# Estimates from a network trained on simulations

* Rb2CdH4(001) surface [Fddd]: ML-r2SCAN meta-GGA surface energy per unit area 0.15 J/m^2
* Fe6Ni3Au [Cm]: ML-r2SCAN meta-GGA estimated energy gap 0.00 eV